# Learned estimates of DFT results for possibly hypothetical materials

We ran ML-r²SCAN shifted to the HSE06 gap on LiScPdSn (F4̄3m, cubic) and found that its predicted energy difference ΔE (absorption onset minus band gap) is 0.72 eV.
We ran ML-DFT-r2SCAN on Ca₅Sn₂Ge (I4/mcm, tetragonal) and found that its N(EF) is 0.25 per eV per atom.
When NbW₂AuC₂ (P6₃/mmc, hexagonal) is calculated with ML-DFT-r2SCAN, the total density of states (TDOS) at EF is 0.44 per eV per atom.
We ran ML-DFT-r2SCAN on Y2Sb (P63/mmc) and found that its intensity reflection coefficient at 450 nm is 37 %.
When TiV₂P (Cmcm, orthorhombic) is calculated with ML-DFT-r2SCAN, the C13 is 126 GPa.
We ran ML-DFT-r2SCAN on calcium cyanamide (CaCN₂) (Pnma, orthorhombic) and found that its electron effective mass along [001] is 1.0 m_e.
We ran ML-DFT-r2SCAN on La₃SiPd₁₀ (Pmmm, orthorhombic) and found that its calculated density is 10 g/cm3.
When CuInAt4 (I-4) is calculated with ML-r²SCAN shifted to the HSE06 gap + SOC, the refractive index n (λ → ∞) is 2.6.
We ran ML-r²SCAN + SOC on LaNb3O9 (P63/m) and found that its conduction-band spin splitting Δc is 0 meV.
When Li9Au2Ga (P1) is calculated with ML-DFT-r2SCAN, the bare conduction-electron plasma energy Ep is 4.5 eV.
When Y₃Sc₃Cr₃Ni₂SeO₂₃ (P1̄, triclinic) is calculated with ML-r²SCAN+U shifted to the HSE06 gap, the direct absorption onset at α = 10 μm⁻¹ is 3.6 eV.
When Sr₂LiSi₃ (Fmmm, orthorhombic) is calculated with ML-DFT-r2SCAN, the C44 is 33 GPa.
We ran ML-HSE06 + SOC on the InₓAl₁₋ₓAs (x = 0.5)/In₀.₂₅Ga₀.₇₅As₀.₃₇₅P₀.₆₂₅ interface grown on GaAs(001) and found that its predicted band gap Eg of In₀.₅Al₀.₅As is 1.5 eV.
When NiFeF₄ (P2₁/c, monoclinic) (evaluated at temperature T = 300 K) is calculated with ML-r²SCAN+U, the 100 × τ_4ph⁻¹/τ_total⁻¹ for heat-carrying modes is 10.
When MgRh5 (Cmmm) is calculated with ML-DFT-r2SCAN, the interband contribution to ε2 at 0.75 eV is 112.
We ran ML-r²SCAN+rVV10 on H₂₅C₂₁SN₃O₄ (P2₁/c, monoclinic) and found that its energy separation ΔE to the next valence band is 0.01 eV.
When ZnPdF₆ (R3̄, rhombohedral) is calculated with ML-DFT-r2SCAN, the lattice vibrational free energy at 50 K is 56 meV per atom.
We ran ML-DFT-r2SCAN on Y3Mg3GeCuAg (P3m1) and found that its interband contribution to ε2 at 5 eV is 6.1.
We ran ML-DFT-r2SCAN on Ca₇PuGe₃B₁₄N₁₄ (P4/mbm, tetragonal) and found that its C12 is 76 GPa.
We ran ML-r²SCAN+rVV10 on a neutral H vacancy in C11H15N5S (P-1) (H-rich) and found that its change in net magnetisation is 1.0 μ_B.
When tetragonal AgGaS₂(101) with a rhombohedral Bi₂Te₃(0001) overlayer is calculated with ML-r²SCAN+rVV10 with HSE06 band edges, the ΔEc (Bi₂Te₃ relative to AgGaS₂) is -1.6 eV.
When Lu₂CdF₈ (C2/m, monoclinic) is calculated with ML-DFT-r2SCAN, the Debye temperature is 338 K.
We ran ML-r²SCAN+rVV10 on Ba2MnScTe5 (Cmc21) and found that its d ln M/d ln V is 0.2.
When CaSi₂O₅ (C2/c, monoclinic) is calculated with ML-r²SCANh, of the electrons alone, at long wavelengths, the birefringence δ is 0.03.
When La₂I₂Br (C2/m, monoclinic) is calculated with ML-r²SCAN shifted to the HSE06 gap, the refractive index n (λ → ∞) is 2.9.
We ran ML-r²SCAN+rVV10 on chalcopyrite CuBS₂(101) grown on tetragonal AgTaF₆(001) and found that its interfacial dipole is -0.1 eV.
We ran ML-DFT-r2SCAN on Ca2ScAu7P3 (P-1) and found that its Pugh's ductility index (B/G) is 3.4.
We ran ML-r²SCAN + SOC on C15H10FAsO4Sn (P-1) and found that its spin splitting of the valence band is 0.0 meV.
When Fe₅CoSc₆ (Cmmm, orthorhombic) is calculated with ML-DFT-r2SCAN, the largest local moment is 2.6 μ_B.
When Sr₃La₄ (I4/mmm, tetragonal) is calculated with ML-DFT-r2SCAN, the first (lowest) plasmon energy is 9 eV.
When Zr₄InZnN₂ (P6̄m2, hexagonal) is calculated with ML-DFT-r2SCAN, the fraction of incident sunlight absorbed by an opaque specimen is 44 %.
When NiN₂O₄ (Fd3̄m, cubic) is calculated with ML-r²SCAN+U, the predicted derivative of the band gap with respect to ln V is 2.7 eV.